formula, space group, theory, absorptive part of the interband relative permittivity at 1.5 eV
La2Co2GeC, Immm, ML-r2SCAN, 21.9